Machine-learning estimates, not calculations

## GaP, S$_{\mathrm{i}}$ diffusion, neutral charge state
ML-estimated HSE06 results
migration barrier: 1.09 eV

## garnet Y$_3$Al$_5$O$_{12}$, Ta$_{\mathrm{i}}$ diffusion, 3+ charge state
ML-r2SCAN results
migration barrier: 1.29 eV